# Surrogate-model predictions for possibly hypothetical materials

1. In0.5Ga0.5As0.9375Sb0.0625/In0.875Ga0.125P heterojunction, strained to InP (001): ML-HSE06+SOC estimated bandgap of the first layer 0.55 eV
2. In0.125Ga0.875P/In0.125Al0.75Ga0.125As on Al0.0625Ga0.9375Sb(001): ML-HSE06+SOC estimated bandgap of the first layer 0.39 eV
3. Al0.9375Ga0.0625P/Hg0.375Zn0.625S on GaAs(001): ML-HSE06+SOC estimated bandgap of the first layer 1.9 eV
4. Ge/ZnS0.125Se0.875 heterojunction, strained to Ge (110): ML-HSE06+SOC estimated bandgap of the first layer 0.7 eV
5. Al0.9375Ga0.0625As0.125P0.875/Al0.3125Ga0.6875As0.875P0.125 heterojunction, strained to In0.375Al0.625As (001): ML-HSE06+SOC estimated bandgap of the first layer 1.5 eV
6. InAs/In0.0625Al0.3125Ga0.625P on AlP(001): ML-HSE06+SOC estimated bandgap of the first layer 0.31 eV
7. Zn0.375Cd0.625S0.25Se0.75/In0.625Al0.375As0.8125P0.1875 heterojunction, strained to InP (001): ML-HSE06+SOC estimated bandgap of the first layer 1.7 eV
8. In0.3125Ga0.6875As/AlAs0.25Sb0.75 on InP(001): ML-HSE06+SOC estimated bandgap of the first layer 0.6 eV
9. Al0.875Ga0.125As/AlAs0.125P0.875 heterojunction, strained to AlP (001): ML-HSE06+SOC estimated bandgap of the first layer 1.6 eV
10. Al0.375Ga0.625As/MgS0.8125Se0.1875 heterojunction, strained to GaAs (001): ML-HSE06+SOC estimated bandgap of the first layer 1.8 eV
11. In0.5Ga0.5As0.9375Sb0.0625/In0.0625Ga0.9375As on GaAs(001): ML-HSE06+SOC estimated bandgap of the first layer 0.6 eV
12. Si0.84375Ge0.15625/Ge heterojunction, strained to Si0.4375Ge0.5625 (001): ML-HSE06+SOC estimated bandgap of the first layer 0.8 eV
13. In0.4375Al0.5625As0.5625P0.4375/In0.5625Ga0.4375As0.0625P0.9375 heterojunction, strained to InP (001): ML-HSE06+SOC estimated bandgap of the first layer 1.8 eV
14. GaAs/GaP0.625Sb0.375 heterojunction, strained to GaSb (001): ML-HSE06+SOC estimated bandgap of the first layer 0.26 eV
15. GaAs0.9375P0.0625/In0.5625Al0.4375As heterojunction, strained to GaAs (001): ML-HSE06+SOC estimated bandgap of the first layer 1.3 eV
16. Hg0.6875Cd0.3125Te/Hg0.6875Mg0.3125Te heterojunction, strained to CdTe (001): ML-HSE06+SOC estimated bandgap of the first layer 0.12 eV
17. Al0.625Ga0.375As/Si0.875Ge0.125 heterojunction, strained to GaAs (001): ML-HSE06+SOC estimated bandgap of the first layer 1.9 eV
18. InAs/GaAs0.75Sb0.25 heterojunction, strained to InAs (001): ML-HSE06+SOC estimated bandgap of the first layer 0.29 eV
19. Al0.375Ga0.625Sb/Al0.0625Ga0.9375Sb heterojunction, strained to GaSb (001): ML-HSE06+SOC estimated bandgap of the first layer 1.1 eV
20. Hg0.0625Zn0.1875Mg0.75S0.625Te0.375/Hg0.5625Mg0.4375S on GaAs(001): ML-HSE06+SOC estimated bandgap of the first layer 2.1 eV
21. In0.6875Ga0.3125As/GaAs heterojunction, strained to AlAs (001): ML-HSE06+SOC estimated bandgap of the first layer 0.51 eV
22. Al0.5Ga0.5As0.6875Sb0.3125/In0.375Al0.625As heterojunction, strained to InP (001): ML-HSE06+SOC estimated bandgap of the first layer 1.4 eV
23. In0.375Ga0.625As/AlAs heterojunction, strained to GaAs (001): ML-HSE06+SOC estimated bandgap of the first layer 0.8 eV
24. Si0.875Ge0.125/Ge heterojunction, strained to Si0.75Ge0.25 (110): ML-HSE06+SOC estimated bandgap of the first layer 1.1 eV
25. Hg0.5625Cd0.4375Te/Cd0.8125Mg0.1875Se0.125Te0.875 heterojunction, strained to CdTe (001): ML-HSE06+SOC estimated bandgap of the first layer 0.27 eV
26. Si0.21875Ge0.75Sn0.03125/Zn0.75Cd0.25S0.8125Te0.1875 heterojunction, strained to GaAs (001): ML-HSE06+SOC estimated bandgap of the first layer 0.8 eV
27. In0.125Ga0.875As/AlAs heterojunction, strained to In0.625Al0.375P (001): ML-HSE06+SOC estimated bandgap of the first layer 1.0 eV
28. In0.375Ga0.625As/Al0.5625Ga0.4375P heterojunction, strained to GaAs (001): ML-HSE06+SOC estimated bandgap of the first layer 0.8 eV
29. In0.1875Al0.0625Ga0.75Sb/Al0.25Ga0.75Sb heterojunction, strained to GaSb (001): ML-HSE06+SOC estimated bandgap of the first layer 0.52 eV
30. In0.375Al0.5Ga0.125P/In0.125Al0.875P heterojunction, strained to GaAs (001): ML-HSE06+SOC estimated bandgap of the first layer 2.1 eV
31. AlN/In0.375Ga0.625N heterojunction, strained to AlN (0001): ML-HSE06+SOC estimated bandgap of the first layer 5.2 eV
32. CdS/Hg0.375Cd0.625S0.25Te0.75 on CdTe(001): ML-HSE06+SOC estimated bandgap of the first layer 1.0 eV